Estimates for ideal, clean interfaces

| compound | method | remark | interface separation energy [J m-2] |
|---|---|---|---|
| tetragonal Pt₂Si(100) on top of tetragonal La₂O₂Te(103) | ML-predicted r²SCAN+rVV10 | this method failed a lab check: work of separation | 1.34 |